Machine-learning estimates (not first-principles results):

formula; symmetry; case; theory; remark; result
TiSi₂(010) (Cmcm)/rhombohedral CuCrO₂(11̄02); -; -; ML-r2SCAN+rVV10; this method failed a lab check; W_sep 2.1 J/m²
Ba8P5Se; I-4; (121) surface; ML-r2SCAN+rVV10; -; electron work function 2.7 eV
rhombohedral Sr₂Ga₆AsSi; R3̄m, no. 166; -; ML-r2SCAN; -; G 31 GPa
cubic Cu(111) contact to cubic Ge(111), lattice match 3; -; -; ML-r2SCAN+rVV10 with HSE06 band edges; this method failed a lab check; n-SBH 0.7 eV
orthorhombic CdInAsTe; Pmn2₁, no. 31; -; ML-r2SCAN; -; formation energy per atom -0.4 eV atom⁻¹
IrPSe; P213; interstitial P; ML-r2SCAN+rVV10 with HSE06 band edges; further charges may be stable; ε(0/−1) − E_v 1.5 eV
tetragonal Ba₂PtO₄; I4/mmm, no. 139; Baᵢ; ML-r2SCAN with HSE06 band edges; further charges may be stable; ε(+1/0) − E_v 1.3 eV
amorphous Si₂₃.₅La₁₂.₆O₆₀.₁N₃.₈; -; -; ML-r2SCAN; a learned potential made the glass; estimated electronic band gap taking tail states into account 4.0 eV
cubic NaVSe₂; Fd3̄m, no. 227; -; ML-r2SCAN; -; G 32 GPa
triclinic Ca₂Si₂Te₃O₃; P1, no. 1; Hᵢ; an ML model of the study of a defect (r2SCAN, against HSE06's band edges); further charges may be stable; ΔH_f of the defect at E_F = E_VBM + E_g/2 in its most favorable growth limit 1.3 eV
Co2Si3Ni6Sb; P4/mmm; -; ML-r2SCAN; -; G 77 GPa
amorphous Si49Zr41Ca10 oxynitride with 25% N; -; -; ML-r2SCAN+rVV10; a learned potential made the glass; formation energy E_f -2.8 eV atom⁻¹